Estimates from a network trained on simulations for real and hypothetical materials (not first-principles results):

La in dilute solid solution in bcc Nb was studied in ML-DFT-r2SCAN, where its heat of solution from its element equals 2.02 eV.
Within ML-DFT-r2SCAN, the NiSi2/O-terminated diamond(110) interface is found to have an interface energy of -2.71 J/m².
Within ML-DFT-r2SCAN, Sc3SeSb2 in P63/mmc is found to have a shear modulus of 43.7 GPa.
Within ML-r2SCAN+U+rVV10, MnCrIr2Br6Cl6 in R3 is found to have a mean electron effective mass of 5.9 electron masses.
Rb3FeP2O6 in P-3m1 was studied in ML-DFT-HSE06, where its estimated band gap equals 1.81 eV.
Within ML-r2SCAN with HSE06 band edges, the point defect Cu(i) in Si in Fd-3m (growth conditions most conducive to defect formation) (remark: further charges may be stable) is found to have a formation energy with Fermi level in mid gap of 1.44 eV.
Sr3CoSb2O9 in C2/m was studied in ML-r2SCAN+U+rVV10, where its estimated band gap equals 1.59 eV.
Within ML-r2SCAN+rVV10, the In_Be + Be_In antisite pair in indium beryllium bromide (InBe2Br5) in I4/mcm (charge: 0) is found to have an energy to exchange two nearby atoms of 1.58 eV.
yttrium zinc silicide (Y3Zn2Si) in P4/mmm was studied in ML-DFT-r2SCAN, where its plasma frequency equals 3.27 eV.
indium yttrium oxide (InY3O6) in P-1 (temperature: 300) was studied in ML-DFT-r2SCAN, where its mean lattice thermal conductivity with one isotope of each element at 300 K by the Boltzmann equation in r2SCAN equals 8.5 W/(m K).
Ca4Se3S in Pmn21 (at 300 K) was studied in ML-r2SCAN+rVV10, where its isotopically pure lattice thermal conductivity equals 5.2 W/(m K).
Within ML-DFT-HSE06, Pd6As2Se in C2/m is found to have an estimated band gap of 0.00 eV.
Within ML-DFT-r2SCAN, a (001) slab of La19TiSn6BiO41 in P21 is found to have a surface energy of 0.79 J/m².
Within ML-r2SCANh, Ca2CeTaO6 in P21/c (remark: without LO-TO splitting) is found to have a highest zone-center phonon frequency of 770 cm⁻¹.
the hexagonal MoN(10-11)/rhombohedral Ba3Nb2O8(01-15) contact, fit 2 was studied in ML-r2SCAN+rVV10 with HSE06 band edges (remark: this method failed a lab check), where its electron barrier equals 1.66 eV.
A (112) slab of mercury lead antimonide (HgPb2Sb2) in I4/mmm was studied in ML-r2SCAN+rVV10, where its work function equals 4.11 eV.